Estimates, from a fitted model

Table. ML-estimated ε_0.
Cr2K2O8Pb | 14.2
K2CdC2Br4Cl2 | 6.9
Sr3NdNb3O12 | 35.0
Ca0.69Sr0.31MnO3 | 36.4
CeTiTaSe6 | 36.1
Na2SrSb2O7 | 12.8
La0.9Y1.1O3 | 25.0
La0.5Pr0.5YO3 | 24.4
AgTa0.53Nb0.47O3 | 410
Si2Se2O | 6.8
NaH0.4F0.6 | 6.3
GdZrNbO6 | 27.4
Ba2DyO5 | 17.6